Estimates for ideal, clean interfaces

Formula & Method & Remark & Work of separation [J/m²] \\
\hline
R-3m Tl2O(0001) on Fm-3m Mg2Si(111) & surrogate r2SCAN+rVV10 & - & 0.52 \\
RbTmO₂ (101̄4) on Lu₂Sn₂O₇ (110) & surrogate r2SCAN+rVV10 & - & 1.2 \\
LaCd (111) on LiF (100) & surrogate r2SCAN+rVV10 & this method failed a lab check: work of separation & 0.44 \\
In (001) on ZrB₂ (0001) & surrogate r2SCAN+rVV10 & - & 2.89 \\
Rh (100) on BaS₃ (001) & surrogate r2SCAN+rVV10 & this method failed a lab check: work of separation & 2.9 \\
Lu (101̄1) on NbRuSb (100) & surrogate r2SCAN+rVV10 & this method failed a lab check: work of separation & 3.11 \\
ThNi₂ (101̄0) on BaCu₂Se₂ (001) & surrogate r2SCAN+rVV10 & this method failed a lab check: work of separation & 2.74 \\
Li₂SiO₃ (100) (lithium metasilicate structure)/Al₃Sc (111) interface & surrogate r2SCAN+rVV10 & this method failed a lab check: a work of adhesion's change between two substrates & 0.67 \\
PaIr₃ (110) on Ni₂B (211) & surrogate r2SCAN+rVV10 & - & 4.5 \\
BaTe (100) on hexagonal GaN (101̄0) & surrogate r2SCAN+rVV10 & - & 1.39 \\
Pm-3n Mo3Ge(111) on Fd-3m MgCu2(100) & surrogate r2SCAN+rVV10 & - & 3.35 \\
Ce(111) on HfC(110) (rock salt structure) & surrogate r2SCAN+rVV10 & this method has passed no lab check, and failed one on pairs that react & 4.09 \\
Fe₂O₃ (101̄1) on Ca₂Sn (100) & surrogate r2SCAN+rVV10 & - & 2.6 \\
ZrH₂ (101) on GaAs (100) & surrogate r2SCAN+rVV10 & this method failed a lab check: work of separation & 1.36 \\
FeSe₂ (101) on Rh₂S₃ (100) & surrogate r2SCAN+rVV10 & - & 2.04 \\
I4/mcm Ir3Si(001) on P4/nmm SnO(001) & surrogate r2SCAN+rVV10 & this method failed a lab check: work of separation & 2.47 \\
Mg₂Sn (110) on SnO₂ (110) & surrogate r2SCAN+rVV10 & - & 2.03 \\
CoAl(110) on Y-ended YB2(11−21) (aluminium diboride structure) & surrogate r2SCAN+rVV10 & this method has passed no lab check, and failed one on pairs that react & 1.89 \\
HfH₂ (101) on ZrOS (100) & surrogate r2SCAN+rVV10 & this method failed a lab check: work of separation & 1.92 \\
Pm-3m Ni3Si(111) on I-4 Ni3P(101) & surrogate r2SCAN+rVV10 & - & 3.83 \\
Fm-3m Rb2PbCl6(110) on Fd-3m ZnAl2S4(110) & surrogate r2SCAN+rVV10 & - & 0.64 \\
P4/mmm SrNb4O6(001) on Pm-3n V3Ge(100) & surrogate r2SCAN+rVV10 & - & 1.97 \\
Au (110) on Ge₂ON₂ (110) & surrogate r2SCAN+rVV10 & this method failed a lab check: work of separation & 1.33 \\
bcc W (110) on monoclinic HfZrO₄ (001) [ferroelectric hafnia (100)] & surrogate r2SCAN+rVV10 & this method failed a lab check: work of separation & 2.2 \\